Output of a DFT surrogate for materials that may not exist:

Compound  Symmetry  System  Theory  Remark  Result
tetragonal Ba₁₂Na₃Ga₃Sb₃Pd₂  P4mm, no. 99  -  ML-r2SCAN+rVV10  -  K_0 21.2 GPa
K in Ni at 600 K  -  -  ML-DFT (r2SCAN)  -  ΔG_seg at grain boundaries -2.01 eV
hexagonal Ti₃TlBiRh₄Au₅  P6₃/mmc, no. 194  -  ML-DFT (r2SCAN)  -  enthalpy of formation -0.42 eV per atom
PdSeS  P21  interstitial H  an ML model of the study of a defect (r2SCAN+rVV10, against HSE06's band edges)  further charges may be stable  defect formation energy (DFE) with E_F at the center of the band gap, under defect-favoring growth conditions 1.39 eV
Ba5TiSnSb3RhAu  I4/m  at 300 K  ML-DFT (r2SCAN)  -  monoisotopic lattice thermal conductivity 0.90 W/(m K)
orthorhombic ZrS₃  Cmcm, no. 63  N_S center  ML-r2SCAN+rVV10 with HSE06 band edges  further charges may be stable  acceptor ionization energy (0/1−) 1.09 eV
PdSn on ZnS(001)  -  -  ML-r2SCAN with HSE06 band edges  this method failed a lab check  Schottky barrier height for electrons 1.63 eV
R3̄m KTbS₂(101̄4) on Ima2 Sr₂In₂O₅(100), coincidence cell 2  -  -  ML-r2SCAN+rVV10  this method failed a lab check  W_sep 1.42 J m-2
(110)-oriented cubic YO surface  Pm3̄m, no. 221  -  ML-r2SCAN+rVV10  -  surface energy per unit area 0.95 J m-2
Ag2BeSnSe4  I-42m  In on Sn's site, in the growth that favours it most  ML-r2SCAN+rVV10 with HSE06 band edges  further charges may be stable  formation energy for E_F in the middle of the band gap 0.27 eV
trigonal Cs₂BaSc₉Hf₆V₁₈  P3̄1m, no. 162  -  ML-DFT (r2SCAN)  -  estimated energy gap 0.00 eV
Sn(100) bonded to V-terminated V₃Si(001) (A15 type)  -  -  ML-r2SCAN+rVV10  this method failed a lab check  W_sep 2.60 J m-2
cubic TaMoMn₄  F4̄3m, no. 216  -  ML-DFT (r2SCAN)  -  bulk resistivity at room temperature 111 μΩ-cm
orthorhombic MgNiSn₂  Cmcm, no. 63  -  ML-DFT (r2SCAN)  -  estimated energy gap 0.00 eV
Li2Be2SbP  P4/nmm  temperature: 300  ML-DFT (r2SCAN)  -  average LTC at room temperature excluding isotope scattering, from r2SCAN Boltzmann transport calculations 5.8 W/(m K)
PbTi2O6  Pbcn  (311) surface  ML-DFT (r2SCAN)  -  surface energy per unit area 1.06 J m-2
(010)-oriented orthorhombic CsH surface  Pcca, no. 54  from the bulk band edges  ML-DFT (r2SCAN)  -  ionization potential (IP) 3.26 eV
(150)-oriented orthorhombic Ba₂ZrN surface  Cmcm, no. 63  -  ML-DFT (r2SCAN)  -  surface energy per unit area 0.36 J m-2
Fd3̄m Si(110) with a Cmcm HfGe₂(010) overlayer  -  -  ML-r2SCAN+rVV10 with HSE06 band edges  this method failed a lab check  Schottky barrier height for electrons 0.58 eV
triclinic ZnIn₂SeS₃  P1, no. 1  -  ML-r2SCAN+rVV10  without LO-TO splitting  highest Γ-point phonon frequency 322 1/cm
La10TaPN12  Cmm2  (111) surface  ML-DFT (r2SCAN)  -  surface energy per unit area 0.92 J m-2
amorphous 51.2SnO₂-25In₂O₃-16.2SiO₂-7.5GeO₂ (mol%)  -  -  ML-DFT (r2SCAN)  a learned potential made the glass  zero-frequency dielectric constant 13.5
monoclinic Ir₃Cu₅Au₃  Cm, no. 8  -  ML-DFT (r2SCAN)  -  enthalpy of formation 0.07 eV per atom
triclinic Ta₃Cr₃Si₄Mo₆  P1̄, no. 2  -  ML-DFT (r2SCAN)  -  G-modulus 124 GPa